ML estimates (not calculations).

compound, symmetry, system, method, remark, charge-state transition level (0/-) referenced to the VBM [eV]
FeF3, R-3c, interstitial F, ML-DD-RSH-CAM, further charges may be stable, 4.55
beta-aluminum fluoride, -, sulfur-for-fluorine substitution, ML-r²SCAN with HSE06 band edges, further charges may be stable, 6.58
Li3Zn2SbO6, C2/m, Te on Sb's site, ML-r²SCAN with HSE06 band edges, further charges may be stable, 3.86
triclinic In2AgPTe2, No. 1, nitrogen-for-tellurium substitution, ML-DD-RSH-CAM, further charges may be stable, 0.02